Neural-network predictions for real and hypothetical materials (not first-principles results):

According to ML-r2SCAN meta-GGA, the (111) surface of Mg2Au2Bi (space group P4/mbm) has a surface energy per unit area of 0.7 J m⁻².
According to ML-r2SCAN and r2SCAN+rVV10, CuMg2InS4 (space group I-42m) has an electronic dielectric constant of 5.4.
At the ML-r2SCAN with HSE06 band edges level, C on the As site (C_As) in CdGa4As4S (space group No. 160) (remark: further charges may be stable) shows a transition level ε(-/0) measured from the VBM of 0.0 eV.
According to ML-r2SCAN+rVV10 with HSE06 band edges, O on Te's site in Zn4TeSe3 (space group R3m) (remark: further charges may be stable) has a transition level ε(-/0) measured from the VBM of 1.5 eV.
At the ML-r2SCAN+rVV10 level, the Cu (111)/β-NaFeO2-type LiGaO2 (100) interface (remark: this method failed a lab check) shows a work of separation of 1.6 J m⁻².
According to ML-r2SCAN meta-GGA, Sn3Ir on a-ZrO2, with 7 interfacial O atoms per nm² (remark: a learned potential made the glass; this method failed a lab check) has an effective metal work function of 4.7 eV.
At the ML-HSE06 hybrid DFT level, the (110) BiCa2VO6 surface (space group No. 63) (from the bulk band edges) shows an ionization energy of 6.0 eV.
According to ML-r2SCAN+rVV10, amorphous AlGeTe (atomic ratio Al:Ge:Te = 24:40:36) (remark: a learned potential made the glass) has a ρ of 4.9 g/cm^3.
According to ML-r2SCAN meta-GGA, the Cr3Si/6H-SiC (000-1) interface has an interfacial energy per unit area (γ_int) of 2.8 J m⁻².
According to ML-r2SCAN meta-GGA, K3Hf3Sc2C4N4 (space group No. 31) has a plasma frequency ω_p of 2.4 eV.
At the ML-r2SCAN meta-GGA level, Ir2Pd3Ge (space group No. 123) shows an estimated energy band gap of 0.0 eV.
At the ML-r2SCAN+rVV10 with HSE06 band edges level, Li on the Mg site (Li_Mg) in Mg2CdSe3 (space group No. 9) (in the growth limit that most favours this defect) (remark: further charges may be stable) shows a formation energy with the Fermi level at midgap of 0.3 eV.